Q: What does ML-r2SCAN, quasi-harmonic to first order give for Zn₁₃Co₃ [P4/mmm]?
A: The αV/3 at 300 K (r2SCAN) is 19.0 ppm/K.

Task: estimate the ML-r2SCAN+rVV10 result for amorphous La30Zr27Ta26Y17 oxide (remark: a learned potential made the glass).
Answer: formation energy -3.60 eV/atom

Q: What does ML-DFT (r2SCAN) give for a dilute Zr solute in face-centered cubic Rh?
A: The solution energy relative to the elemental solute is -2.34 eV.

Task: estimate the ML-hybrid DFT (HSE06) result for BiXeF9 [P-1].
Answer: predicted electronic band gap 4.24 eV

Q: What does ML-r2SCAN+rVV10 with HSE06 band edges give for hexagonal Pt₂B(0001)/rhombohedral CaPdF₆(01-12) (remark: this method failed a lab check)?
A: The n-SBH is 0.87 eV.

Q: What does ML-DFT (r2SCAN) give for the (111) surface of Sr₈PtGa₂ [C2/m]?
A: The vacuum work function is 2.36 eV.

Q: What does ML-DD-RSH-CAM give for Mg on Dy's site in Sr2DyNbO6 [P21/c] (remark: further charges may be stable; 4f levels left out)?
A: The (0/-1) defect level above the top of the valence band is 1.94 eV.

Q: What does ML-r2SCAN+rVV10 give for C₁₄H₈CoF₄N₄O₄ [P-1] (remark: without LO-TO splitting)?
A: The top zone-centre optical mode is 3279 cm⁻¹.

Q: What does ML-DFT (r2SCAN) give for a dilute Au solute in Ti [P6₃/mmc]?
A: The solution energy relative to the elemental solute is -0.86 eV.

Q: What does ML-DFT (r2SCAN) give for the (0001) surface of Sr₂VGe₆Rh₂Au [P-3m1]?
A: The vacuum work function is 3.88 eV.

Q: What does ML-r2SCAN+rVV10 give for glassy ZrO₂-Ta₂O₅-BaO (molar ratio 81.6:11.7:6.7) (remark: a learned potential made the glass)?
A: The density ρ is 6.10 g/cm^3.

Q: What does ML-r2SCAN with HSE06 band edges give for a PtSi contact to Ge(110) (remark: this method failed a lab check)?
A: The n-SBH is 0.63 eV.

Task: estimate the ML-r2SCAN+rVV10 with HSE06 band edges result for a film of ferroelectric orthorhombic HfO₂(210) on hexagonal CaAgAs(10-10).
Answer: ΔEv (HfO₂ relative to CaAgAs) -4.47 eV

Q: What does ML-r2SCAN with HSE06 band edges give for a Sn atom occupying a N lattice site (SnN) in ScN [Fm-3m] (remark: further charges may be stable)?
A: The (+1/0) defect level above the top of the valence band is 0.71 eV.

Task: estimate the ML-DFT (r2SCAN) result for Zr₅CuPb₃ [P6₃/mcm].
Answer: modulus of rigidity 62 GPa

Task: estimate the ML-DFT (r2SCAN) result for RbCaGdF6 [P3].
Answer: effective mass of a hole (m*h) 20.0 m_e